A fitted model's guesses for possibly hypothetical materials (not first-principles results)

## Mg3SrS4 (space group Cmmm)
ML-r²SCAN+rVV10 results
conduction-band effective mass: 0.42 m_e

## amorphous Si0.85Sr0.15O1.85
ML-r²SCAN+rVV10 results
remark: a learned potential made the glass
volumetric mass density: 2.62 g/cm³

## Li2Rh2Zn2B (space group I4/mmm)
ML-r2SCAN results
predicted band-gap energy: 0.00 eV

## AgYO2 (space group R-3m), neutral V_O, O-rich
ML-HSE06 results
formation enthalpy: 4.58 eV

## ordered Li2Si0.6Ge0.4Se3 (space group Immm)
ML-r2SCAN results
predicted band-gap energy: 1.86 eV

## K2CdSiS4 (space group I-42m)
ML-HSE06 results
predicted band-gap energy: 3.86 eV

## CaY2Ni2Mo3O9 (space group Pm-3)
ML-r²SCAN and HSE06 results
high-frequency dielectric constant ε∞: 6.51

## Sr2YTaO6 (space group I4/m), Tc_Ta, in the growth that favours it most
ML-r²SCAN with HSE06 band edges results
remark: further charges may be stable
formation energy with the Fermi level at midgap: 0.16 eV

## (103) Fe2Rh surface (space group I4/mmm)
ML-r2SCAN results
surface energy σ: 2.40 J/m2

## AlOBr (space group Pmmn)
ML-r²SCAN+rVV10 results
remark: without LO-TO splitting
highest Γ-point phonon frequency: 749 cm⁻¹

## Li4Zn3V3O12Cl (space group R3c)
ML-r2SCAN results
G-modulus: 21.9 GPa

## (110) ordered Cd0.5Mg0.5O surface (space group Pna21)
ML-r2SCAN results
surface energy σ: 1.26 J/m2